{"formula": "single-layer BiOBr in contact with TiS2", "xc": "ML-r2SCAN+rVV10 with HSE06 band edges", "remark": "this method failed a lab check", "electron Schottky barrier [eV]": 1.1}
{"formula": "single-layer PtSe2 in contact with Pt3Sn(111)", "xc": "ML-r2SCAN+rVV10 with HSE06 band edges", "remark": "this method failed a lab check", "electron Schottky barrier [eV]": 0.9}
{"formula": "monolayer WSi2N4 on ZrSiS", "xc": "ML-r2SCAN+rVV10 with HSE06 band edges", "remark": "this method failed a lab check", "electron Schottky barrier [eV]": 1.9}
{"formula": "single-layer SnSe in contact with graphite", "xc": "ML-r2SCAN+rVV10 with HSE06 band edges", "remark": "this method failed a lab check", "electron Schottky barrier [eV]": 1.3}
{"formula": "single-layer h-BN in contact with NbS2", "xc": "ML-r2SCAN+rVV10 with HSE06 band edges", "remark": "this method failed a lab check", "electron Schottky barrier [eV]": 3.9}
{"formula": "monolayer Bi2Se3 on AuAl2(111)", "xc": "ML-r2SCAN+rVV10 with HSE06 band edges", "remark": "this method failed a lab check", "electron Schottky barrier [eV]": -0.9}
{"formula": "monolayer SnO on Zn(10-10)", "xc": "ML-r2SCAN+rVV10 with HSE06 band edges", "remark": "this method failed a lab check", "electron Schottky barrier [eV]": 1.8}
{"formula": "monolayer MoTe2 on IrTe2", "xc": "ML-r2SCAN+rVV10 with HSE06 band edges", "remark": "this method failed a lab check", "electron Schottky barrier [eV]": 0.9}
{"formula": "single-layer ZrNCl in contact with Nb(110)", "xc": "ML-r2SCAN+rVV10 with HSE06 band edges", "remark": "this method failed a lab check", "electron Schottky barrier [eV]": -0.2}
{"formula": "single-layer Bi2Se3 in contact with Tl(0001)", "xc": "ML-r2SCAN+rVV10 with HSE06 band edges", "remark": "this method failed a lab check", "electron Schottky barrier [eV]": -0.9}
{"formula": "single-layer MoSSe (Se side down) in contact with Sb(0001)", "xc": "ML-r2SCAN+rVV10 with HSE06 band edges", "remark": "this method failed a lab check", "electron Schottky barrier [eV]": 0.5}
{"formula": "monolayer PtSe2 on Td-MoTe2", "xc": "ML-r2SCAN+rVV10 with HSE06 band edges", "remark": "this method failed a lab check", "electron Schottky barrier [eV]": 0.8}
{"formula": "single-layer PtS2 in contact with Mo(111)", "xc": "ML-r2SCAN+rVV10 with HSE06 band edges", "remark": "this method failed a lab check", "electron Schottky barrier [eV]": 1.7}
{"formula": "single-layer WSSe (S side down) in contact with PdTe2", "xc": "ML-r2SCAN+rVV10 with HSE06 band edges", "remark": "this method failed a lab check", "electron Schottky barrier [eV]": 0.8}
{"formula": "single-layer SnO in contact with ZrSiS", "xc": "ML-r2SCAN+rVV10 with HSE06 band edges", "remark": "this method failed a lab check", "electron Schottky barrier [eV]": 2.5}
{"formula": "monolayer WSe2 on Ru(10-11)", "xc": "ML-r2SCAN+rVV10 with HSE06 band edges", "remark": "this method failed a lab check", "electron Schottky barrier [eV]": 0.9}
{"formula": "single-layer PdSe2 in contact with Ti(10-11)", "xc": "ML-r2SCAN+rVV10 with HSE06 band edges", "remark": "this method failed a lab check", "electron Schottky barrier [eV]": 1.2}
{"formula": "single-layer h-BN in contact with TaS2", "xc": "ML-r2SCAN+rVV10 with HSE06 band edges", "remark": "this method failed a lab check", "electron Schottky barrier [eV]": 4.0}
{"formula": "single-layer PdS2 in contact with ZrN(100)", "xc": "ML-r2SCAN+rVV10 with HSE06 band edges", "remark": "this method failed a lab check", "electron Schottky barrier [eV]": 0.9}
{"formula": "single-layer HfS2 in contact with Hf(10-10)", "xc": "ML-r2SCAN+rVV10 with HSE06 band edges", "remark": "this method failed a lab check", "electron Schottky barrier [eV]": 0.5}
{"formula": "single-layer WSi2N4 in contact with NiTe2", "xc": "ML-r2SCAN+rVV10 with HSE06 band edges", "remark": "this method failed a lab check", "electron Schottky barrier [eV]": 1.6}
{"formula": "single-layer SnSe2 in contact with PtTe", "xc": "ML-r2SCAN+rVV10 with HSE06 band edges", "remark": "this method failed a lab check", "electron Schottky barrier [eV]": 0.2}
{"formula": "single-layer h-BN in contact with NiSi2(110)", "xc": "ML-r2SCAN+rVV10 with HSE06 band edges", "remark": "this method failed a lab check", "electron Schottky barrier [eV]": 3.4}
{"formula": "single-layer GaSe in contact with TiN(100)", "xc": "ML-r2SCAN+rVV10 with HSE06 band edges", "remark": "this method failed a lab check", "electron Schottky barrier [eV]": 0.3}